ML-r2SCAN meta-GGA predicts that SrNi3Pt2O8 [Pbam] (T = 300 K) has an isotopically pure lattice thermal conductivity of 8.6 W/(m K).

ML-r2SCAN meta-GGA gives YTi3AlFeCu2 [P-62m] an energy of formation of -0.18 eV per atom.